# Values estimated by a neural network for materials that may not exist (not simulated directly)

Task: estimate the ML-r2SCAN with HSE06 band edges result for Zn-site Mn in tetragonal BeZn3S4 (space group I-42m) (remark: further charges may be stable).
Answer: (+/0) charge transition level below the CBM 3.76 eV

Task: estimate the ML-HSE06 hybrid DFT result for Be-site Al in tetragonal BeCN2 (space group I-4m2) (remark: further charges may be stable).
Answer: (+/0) charge transition level below the CBM 1.61 eV

Q: What does ML-r2SCAN with HSE06 band edges give for Br on O's site in K6Si2O7 (space group P21/c) (remark: further charges may be stable)?
A: The (+/0) charge transition level below the CBM is 1.23 eV.

Task: estimate the ML-r2SCAN with HSE06 band edges result for Ti-site Nb in tetragonal strontium orthotitanate (space group I4/mmm) (remark: further charges may be stable).
Answer: (+/0) charge transition level below the CBM 0.02 eV

Task: estimate the ML-r2SCAN+rVV10 with HSE06 band edges result for Ba-site La in orthorhombic barium zirconium sulfide (space group Pnma) (remark: further charges may be stable).
Answer: (+/0) charge transition level below the CBM 0.00 eV

Task: estimate the ML-DD-RSH-CAM result for O-site F in monoclinic tantalum oxynitride (space group C2/m) (remark: further charges may be stable).
Answer: (+/0) charge transition level below the CBM 0.11 eV

Task: estimate the ML-r2SCAN+rVV10 with HSE06 band edges result for interstitial Te in Ca3ZnTe4 (space group P-43m) (remark: further charges may be stable).
Answer: (+/0) charge transition level below the CBM 2.40 eV

Task: estimate the ML-DD-RSH-CAM result for O-site C in triclinic NaSr2Si3O9H (space group P-1) (remark: further charges may be stable).
Answer: (+/0) charge transition level below the CBM 4.39 eV

Q: What does ML-HSE06 hybrid DFT give for interstitial H in Si (space group P63/mmc) (remark: further charges may be stable)?
A: The (+/0) charge transition level below the CBM is 0.49 eV.

Task: estimate the ML-r2SCAN with HSE06 band edges result for O-site N in orthorhombic Li2Mg2S3O12 (space group Pbcn) (remark: further charges may be stable).
Answer: (+/0) charge transition level below the CBM 6.79 eV

Task: estimate the ML-r2SCAN with HSE06 band edges result for Si-site W in orthorhombic CdSiAsP (space group I212121) (remark: further charges may be stable).
Answer: (+/0) charge transition level below the CBM 1.18 eV

Task: estimate the ML-r2SCAN+rVV10 with HSE06 band edges result for Si-site P in monoclinic silicon disulfide (space group P21/c) (remark: further charges may be stable).
Answer: (+/0) charge transition level below the CBM 1.47 eV